Estimates, from a fitted model

For each compound: ML-estimated melting temperature T_m [kelvins]; ML-estimated formation enthalpy [eV/atom]; ML-estimated highest Raman-active frequency [THz]
InCuTe0.1Se1.9 1172, -0.51, 6.48
bismuth rhodium oxide (Bi2Rh3O2) 1320, -0.64, 14.1
cesium samarium chloride (CsSmCl4) 1003, -2.60, 7.48
NSe2 427, 0.46, 27.3
Lu-Pt-Pb compound Lu26Pt8Pb9 1792, -0.92, 5.31
Nb-V compound NbV2 2087, -0.09, 10.3
rubidium thallium iodide (Rb3Tl2I9) (P-3m1, No. 164) 613, -0.93, 4.33
F3P 184, -2.43, 27.2
Cs2Dy2Ga2CoO8 1701, -2.57, 22.2
cesium hafnium bromide (Cs2HfBr6) 1123, -1.98, 6.48
Sc2FeF9 1388, -3.67, 19.3
thallium tin bromide (TlSn2Br5) 559, -0.87, 4.91
niobium hydride (NbH5) 481, 0.05, 63.1
Ce-V compound CeV3 (Pm-3m, No. 221) 1365, 0.03, 8.44
Ce3CdGa2O10 1734, -2.92, 20.7
gallium bismuth sulfide (GaBiS3) 1051, -0.60, 11.6